Estimated by a model fitted to DFT

bct In(001) deposited on monoclinic MoO2(010) by surrogate r2SCAN+rVV10 → work of separation 0.97 J/m²
cubic TaN(100) deposited on cubic KZnF3(100) by surrogate r2SCAN+rVV10 (remark: this method failed a lab check: work of separation) → work of separation 1.46 J/m²
rhombohedral PdCoO2(01-12) deposited on TaN(11-20) (P-62m) by surrogate r2SCAN+rVV10 → work of separation 2.37 J/m²
CsCl-type HoRh(110) deposited on hexagonal Zr5Al3C(10-10) by surrogate r2SCAN+rVV10 → work of separation 3.08 J/m²
ferroelectric orthorhombic HfO2(100) deposited on tetragonal CsAuCl3(001) by surrogate r2SCAN+rVV10 → work of separation 0.37 J/m²
tetragonal Ni2B(110) deposited on orthorhombic PtSi(100) by surrogate r2SCAN+rVV10 → work of separation 4.43 J/m²
hexagonal VB2(10-11) deposited on hexagonal SrAgP(0001) by surrogate r2SCAN+rVV10 (remark: this method failed a lab check: work of separation) → work of separation 1.69 J/m²
hexagonal HfB2(10-11) deposited on cubic ZnTe(110) by surrogate r2SCAN+rVV10 (remark: this method failed a lab check: work of separation) → work of separation 1.2 J/m²